formula; symmetry; system; method; remark; result
Fm-3m LiF (100) on P63mc ZnS (0001)A [4H polytype]; -; -; ML-r²SCAN+rVV10 with HSE06 band edges; -; E_v(LiF) - E_v(ZnS) -2.82 eV
cubic InAs (indium arsenide); F-43m; As self-interstitial (As_i); ML-r²SCAN with HSE06 band edges; further charges may be stable; (+/0) donor level above the valence band 0.40 eV